- (112̄0) Mn₃SnBi surface in R3̄m, No. 166: ML-r2SCAN surface formation energy 0.7 J/m²
- LiAcOTe in P4/nmm, No. 129: ML-r2SCAN m_e* 0.5 m₀
- (001) Y₂FeGaC surface in P4/mmm, No. 123: ML-r2SCAN E_vac − E_F 3.9 eV
- Sb3Te4 in R-3m: ML-vdW-DF-cx predicted band-gap energy 0.0 eV
- CdSrO2 in Pna21: ML-r2SCAN+rVV10 m_e* 0.4 m₀
- CaZn₅Al₇ in Imm2, No. 44: ML-r2SCAN heat of formation -0.1 eV per atom
- a-Al₂O₃-MgO (molar ratio 75.4:24.6): ML-r2SCAN+rVV10 (remark: a learned potential made the glass) elastic modulus 152 GPa
- Ru₂Si/ZnO(0001̄) Schottky junction: ML-r2SCAN with HSE06 band edges (remark: this method failed a lab check) n-type Schottky barrier -0.1 eV